# Predictions of a model fitted to DFT for possibly hypothetical materials

| formula | symmetry | functional | intrinsic resistivity at 300 K [μΩ·cm] |
|---|---|---|---|
| SrCaYGe₂N₂ | No. 38 | ML-r2SCAN | 36.3 |
| LaYMo₂C₃ (lanthanum yttrium molybdenum carbide) | No. 8 | ML-r2SCAN | 79 |
| Ca-Tl compound Ca₆Tl₅ | No. 71 | ML-PBEsol with spin–orbit coupling | 67 |
| Co-Ti-Rh compound Co₂TiRh | No. 123 | ML-PBEsol | 15.6 |